Neural-network predictions for known or invented materials (not first-principles results):

compound & space group & method & remark & result \\
\hline
Rb$_{2}$Li$_{2}$SiO$_{4}$ & P-1 & ML-r²SCAN & without LO-TO splitting & highest optical phonon frequency at Γ 938 cm⁻¹ \\
LaPt$_{2}$Zn$_{2}$ & P4/mmm & ML-r²SCAN & - & modulus of elasticity in shear 27 GPa \\
LiLaIn$_{3}$Fe$_{3}$O$_{8}$ & Pc & ML-r2SCAN+U & - & modulus of elasticity in shear 33 GPa \\
NaNpWO$_{4}$(SO$_{4}$) & C2 & ML-r2SCAN+U, with HSE06's ε∞ & - & static dielectric constant 12 \\
Ag2BaSnSe4(001) with a CaCO3(10-14) overlayer & - & ML-r2SCAN+rVV10 & this method failed a lab check & work of separation per unit area 0.5 J m-2 \\
Mo5Ge3 & I4/mcm & ML-r²SCAN & - & modulus of elasticity in shear 105 GPa \\
Be$_{7}$HgS$_{4}$O$_{4}$ & R-3m & ML-r²SCAN & - & modulus of elasticity in shear 56 GPa \\
Zn$_{3}$Cu$_{4}$AgRhAu$_{8}$ & F-43m & ML-r²SCAN & - & bulk modulus K 149 GPa \\